Machine-learning estimates, not calculations

Task: estimate the surrogate HSE06 result for the nearest-neighbour configuration of one Sr atom in place of a host Hf atom and the Ca_Zr substitutional defect in Hf0.5Zr0.5O2 in hafnia's polar orthorhombic form, with Hf and Zr in alternate (001) planes.
Answer: charge-neutral pair binding energy 0.87 eV